HoZr2Pb [Cmcm] | ML-HSE (remark: 4f levels left out) | predicted E_gap 0.00 eV
Ho on InAlAs2(110) | ML-r²SCAN | interfacial energy -3.01 J m⁻²
Sr15Hf2Nb4O23 [C2/c] | ML-HSE | predicted E_gap 1.39 eV
SiAs4Se8 [F-43m], C on As's site | ML-HSE (remark: further charges may be stable) | ε(+/0) − Ev 0.30 eV